Estimated by a model fitted to DFT

Formula, Method, Remark, Work of separation [J/m²]
cubic TiC(100) grown on cubic NdSe(100), ML-r2SCAN+rVV10, -, 1.58
tugarinovite-type MoO2(100)–La(001) interface, ML-r2SCAN+rVV10, "this method has passed no lab check, and failed one on pairs that react", 2.86